ML estimates for materials that may not exist (not simulated directly):

[ML-r2SCAN+rVV10] monolayer WSe2/AuIn2 (111) interface: unrelaxed work of separation = 0.39 J/m²
[ML-r2SCAN+rVV10 with HSE06 band edges] P6/mmm LaGa2(10-12) on Fm-3m LiF(100), fit 2 (remark: this method failed a lab check): electron barrier = 4.29 eV
[ML-r2SCAN+rVV10] monolayer BiOCl on Sc(10-10): unrelaxed work of separation = 5.66 J/m²
[ML-r2SCAN+rVV10] amorphous Hf0.55Si0.38Ti0.07O2 (remark: a learned potential made the glass): density = 6.16 g/cm³
[an ML model of the study of a defect (r2SCAN, against HSE06's band edges)] MoSe3O8 (space group P2_12_12_1, no. 19), N(i) center (remark: further charges may be stable): defect's formation energy in mid-gap, under the growth that favours it = 3.82 eV
[ML-r2SCAN+rVV10] Y4GaAs5(101) slab (space group I-4m2, no. 119): surface energy = 1.06 J/m²
[ML-DFT-r2SCAN] TiRu7O16 (space group Immm, no. 71), neutral V(Ti) center, Ti-rich limit: formation energy = 9.34 eV
[ML-DFT-r2SCAN] CsY2Hf2AgS8 (space group C2, no. 5): shear modulus = 17.0 GPa
[ML-DFT-r2SCAN] HfPtSi (space group F-43m, no. 216), neutral V(Pt) center, Pt-rich limit: formation energy = 4.19 eV
[ML-DFT-r2SCAN] BaSr2CaRh(101) slab (space group P4/mmm, no. 123): work function = 2.41 eV
[ML-DFT-r2SCAN] BaW4Al2B4 (space group I-42m, no. 121): plasma frequency = 2.44 eV
[ML-DFT-r2SCAN] Ca2ScRu3C6(101) slab (space group Amm2, no. 38): surface energy = 1.48 J/m²